- tungsten sulfide (W₃S₈) (R-3): ML-r²SCAN ratio of bulk to shear moduli (K/G) 1.52
- copper chromium telluride (CuCrTe₄) (P2/m): ML-r2SCAN+rVV10 ratio of bulk to shear moduli (K/G) 1.64